Estimates for ideal, clean interfaces

Y$_{2}$Si$_{2}$O$_{7}$(111) with a Rh(001) overlayer was studied in estimated r2SCAN+rVV10 (remark: this method failed a lab check: a work of adhesion's change between two substrates), where its work of separation equals 1.11 J/m². the NbTe$_{2}$(10$\bar{1}$)/LiCl(100) interface was studied in estimated r2SCAN+rVV10 (remark: this method failed a lab check: work of separation), where its work of separation equals 0.21 J/m². Ta$_{2}$Si(112) with an Ag(001) overlayer was studied in estimated r2SCAN+rVV10 (remark: this method has passed no lab check, and failed one on pairs that react), where its work of separation equals 2.64 J/m². Within estimated r2SCAN+rVV10, Fm-3m Ir(100) on Cmcm ZrTe5(010) is found to have a work of separation of 2.01 J/m². Within estimated r2SCAN+rVV10, the Ba$_{4}$Ta$_{2}$O$_{9}$(0001)/hexagonal MoTe$_{2}$(0001) interface is found to have a work of separation of 0.27 J/m². the Co$_{2}$FeAl(100)/LaSF(001) interface was studied in estimated r2SCAN+rVV10 (remark: this method failed a lab check: work of separation), where its work of separation equals 2.64 J/m². Within estimated r2SCAN+rVV10, P-3m1 HfSe2(0001) on R-3m NaInS2(10-11) is found to have a work of separation of 0.23 J/m². Within estimated r2SCAN+rVV10, the Ti$_{3}$Ge(110)/TlI(010) interface (remark: this method failed a lab check: work of separation) is found to have a work of separation of 0.91 J/m². the Pd$_{3}$S(001)/Y$_{2}$O$_{3}$(110) interface was studied in estimated r2SCAN+rVV10 (remark: this method failed a lab check: work of separation), where its work of separation equals 1.5 J/m². the SrS(100)/RbPrSe$_{2}$(10$\bar{1}$1) interface was studied in estimated r2SCAN+rVV10, where its work of separation equals 0.31 J/m². the Re(10$\bar{1}$0)/tetragonal PbTiO$_{3}$(210) interface was studied in estimated r2SCAN+rVV10 (remark: this method failed a lab check: work of separation), where its work of separation equals 2.27 J/m². the TiSi$_{2}$(001) (Fddd)/wurtzite CuI(0001)B interface was studied in estimated r2SCAN+rVV10 (remark: this method failed a lab check: work of separation), where its work of separation equals 1.11 J/m². Within estimated r2SCAN+rVV10, the CaNb$_{2}$O$_{6}$(010)/rhombohedral LaAlO$_{3}$(10$\bar{1}$4) interface is found to have a work of separation of 1.64 J/m². Cmce CoGe2(111) on Pm-3m ScF3(110) was studied in estimated r2SCAN+rVV10 (remark: this method failed a lab check: work of separation), where its work of separation equals 0.31 J/m². P-3m1 Ge2Sb2Te5(0001) on P63/mmc TlInS2(0001) was studied in estimated r2SCAN+rVV10, where its work of separation equals 0.25 J/m². Within estimated r2SCAN+rVV10, the YSi(010)/MoB$_{2}$(10$\bar{1}$4) interface is found to have a work of separation of 2.38 J/m². the YMg(100)/Sb$_{2}$Te$_{3}$(0001) interface was studied in estimated r2SCAN+rVV10 (remark: this method failed a lab check: work of separation), where its work of separation equals 2.62 J/m². the Nb$_{2}$O$_{5}$(100)/Al$_{5}$C$_{3}$N(0001) interface was studied in estimated r2SCAN+rVV10, where its work of separation equals 1.35 J/m². Within estimated r2SCAN+rVV10, P4/mmm NbIr(101) on a R-3m RbLaS2(0001) substrate (remark: this method failed a lab check: work of separation) is found to have a work of separation of 0.28 J/m². Cu3Au(111) on B-ended AlB2(0001) (aluminium diboride structure) was studied in estimated r2SCAN+rVV10 (remark: this method has passed no lab check, and failed one on pairs that react), where its work of separation equals 2.77 J/m². the NiSi$_{2}$(111)/Sn(110) interface was studied in estimated r2SCAN+rVV10, where its work of separation equals 1.42 J/m². P63/mmc AuSn(10-10) on P4/nmm SnO(001) was studied in estimated r2SCAN+rVV10 (remark: this method failed a lab check: work of separation), where its work of separation equals 0.4 J/m². Within estimated r2SCAN+rVV10, Im-3m Nb(111) on P63/mmc PdTe(10-10) is found to have a work of separation of 3.23 J/m². the Mn$_{3}$Ga(001)/GaP(100) interface was studied in estimated r2SCAN+rVV10 (remark: this method failed a lab check: work of separation), where its work of separation equals 2.67 J/m².